Q: What does ML-r2SCAN and HSE06 give for triclinic RbTl(SeO$_{4}$)$_{2}$ [#2]?
A: The high-frequency relative permittivity is 2.9.

Q: What does ML-HSE06 give for orthorhombic BeGaSiTe$_{4}$As$_{2}$ [#31]?
A: The high-frequency relative permittivity is 9.